Machine-learning estimates, not calculations

## MAX-phase V2GaC(0001)/cubic ScSb(100) interface
estimated r2SCAN+rVV10 results
work of separation: 2.98 J m⁻²

## CsCl-type ThTe(111)/CsCl-type SmRh(111) interface
estimated r2SCAN+rVV10 results
work of separation: 2.93 J m⁻²

## tetragonal NbP(001)/hexagonal Pt2Si3(0001) interface
estimated r2SCAN+rVV10 results
work of separation: 4.16 J m⁻²

## Pnma SrNbO3(101) on P-421m BaTe3(001)
estimated r2SCAN+rVV10 results
remark: this method failed a lab check: work of separation
work of separation: 1.43 J m⁻²